Approximate values from a learned model for materials that may not exist (not calculations).

Task: estimate the ML-r2SCAN result for Hf₂Pd₂SrZr₃ (I4/mmm, tetragonal).
Answer: shear modulus 38.4 GPa

Task: estimate the ML-r2SCAN+rVV10 with HSE06 band edges result for Mo(110) deposited on LaInO₃(100).
Answer: electron barrier height 0.76 eV

Q: What does ML-r2SCAN+U give for Cd₆O₁₁Sr (P2₁/m, monoclinic)?
A: The shear modulus is 37.1 GPa.

Task: estimate the ML-r2SCAN+rVV10 result for amorphous Sb4Ag26Se70 (remark: a learned potential made the glass).
Answer: mass density (ρ) 5.87 g/cm^3

Task: estimate the ML-r2SCAN result for Cs₂F₇Tc (C2/c, monoclinic).
Answer: predicted energy band gap 1.74 eV

Q: What does ML-r2SCAN+rVV10 give for Pb(111) on LaAlO3(10−10) (rhombohedral perovskite structure) (remark: this method failed a lab check)?
A: The work of separation is 0.47 J m-2.

Task: estimate the ML-r2SCAN+rVV10 result for C₁₂H₆N₄ (P4₂/nbc, tetragonal).
Answer: heat of formation 0.17 eV atom⁻¹

Q: What does an ML model of the study of adsorption in HSE06 (starting from r2SCAN's structures) give for the (0001) surface of Ti2Co3Ni5 (P-3m1)?
A: The hybrid-DFT (HSE06) adsorption energy for *N is -0.26 eV.

Task: estimate the ML-r2SCAN result for Cr₄N₄Sr (I4/m, tetragonal).
Answer: predicted energy band gap 0.00 eV

Q: What does ML-r2SCAN give for BGaN₂ (I4̄2d, tetragonal)?
A: The electron band mass is 0.39 m₀.

Q: What does ML-r2SCAN+rVV10 give for TaN(101̄0) [P6̄m2] with a Ni₃Sn₄(001) [C2/m] overlayer (remark: this method failed a lab check)?
A: The work of separation is 1.66 J m-2.

Q: What does ML-r2SCAN with HSE06's shift give for Ge₁₀Sb₂₁Te₁₄Se₅₅ glass (remark: a learned potential made the glass; this method failed a lab check)?
A: The predicted Tauc gap is 1.26 eV.